Estimated by a model fitted to DFT

Fd-3m Si(111) on C2/m Gd3BiO3(001) / surrogate r²SCAN+rVV10 / work of separation: 1.73 J/m²
Mo3Ge(100)/SrCaSn(100) interface / surrogate r²SCAN+rVV10 (remark: this method failed a lab check: work of separation) / work of separation: 1.85 J/m²
Ir(111) on Ta-ended TaN(10−11) (tungsten carbide structure) / surrogate r²SCAN+rVV10 (remark: this method has passed no lab check, and failed one on pairs that react) / work of separation: 5.17 J/m²
Pm-3m HoRh(100) on R-3m BaGeF6(10-10) / surrogate r²SCAN+rVV10 (remark: this method failed a lab check: work of separation) / work of separation: 1.48 J/m²
hexagonal CdSe(10-10)/MgV2O6(10-1) interface / surrogate r²SCAN+rVV10 / work of separation: 0.36 J/m²
Cu2ZnSiTe4(001)/SrBi2O4(100) interface / surrogate r²SCAN+rVV10 / work of separation: 0.38 J/m²
IrSi(010)/Ba4Ta2O9(0001) interface / surrogate r²SCAN+rVV10 (remark: this method failed a lab check: work of separation) / work of separation: 0.61 J/m²
Mo2GaC(10-12)/TaS2(0001) interface / surrogate r²SCAN+rVV10 / work of separation: 1.67 J/m²
YPt2(110)/YScO3(100) interface / surrogate r²SCAN+rVV10 (remark: this method failed a lab check: work of separation) / work of separation: 1.85 J/m²
InGaAs2(100) [zincblende (110)]/tetragonal BaTiO3(100) interface / surrogate r²SCAN+rVV10 / work of separation: 0.69 J/m²
bcc W(100)/Zr3GeO8(001) interface / surrogate r²SCAN+rVV10 (remark: this method failed a lab check: work of separation) / work of separation: 3.07 J/m²
TaN(11-20) (P-6m2)/CsS(011) interface / surrogate r²SCAN+rVV10 (remark: this method failed a lab check: work of separation) / work of separation: 1.81 J/m²
CuGaS2(103)/Y2MoO6(110) interface / surrogate r²SCAN+rVV10 / work of separation: 1.02 J/m²
CuZn(110) on Ga2O3(11−20) (corundum structure) / surrogate r²SCAN+rVV10 (remark: this method failed a lab check: a work of adhesion's change between two substrates) / work of separation: 1.46 J/m²
P63/mmc Sc2O2S(0001) on Pmmm KAuO2(011) / surrogate r²SCAN+rVV10 / work of separation: 0.73 J/m²
P-3m1 SrMg2Bi2(0001) on R-3 NaBiO3(0001) / surrogate r²SCAN+rVV10 / work of separation: 1.9 J/m²
Cu3Al(100)/tetragonal HfO2(100) interface / surrogate r²SCAN+rVV10 (remark: this method failed a lab check: work of separation) / work of separation: 1.34 J/m²
P4/mmm TiAl(001) on I-42d AgGaSe2(103) / surrogate r²SCAN+rVV10 (remark: this method failed a lab check: work of separation) / work of separation: 3.24 J/m²
ErMg(100)/Mn3Ga(001) interface / surrogate r²SCAN+rVV10 / work of separation: 2.81 J/m²
I4/mcm CoSn2(110) on Fm-3m YB12(111) / surrogate r²SCAN+rVV10 / work of separation: 2.9 J/m²
LaBO3(101)/SrO2(001) interface / surrogate r²SCAN+rVV10 / work of separation: 0.62 J/m²
Ru(0001) in contact with WC-terminated ζ-Fe2N-structured W2C(110) / surrogate r²SCAN+rVV10 (remark: this method has passed no lab check, and failed one on pairs that react) / work of separation: 4.85 J/m²
Li(110) in contact with cubic perovskite-structured KTaO3(110) / surrogate r²SCAN+rVV10 (remark: this method failed a lab check: a work of adhesion's change between two substrates) / work of separation: 1.44 J/m²
Ir2Si(001)/Rh2P(111) interface / surrogate r²SCAN+rVV10 / work of separation: 2.98 J/m²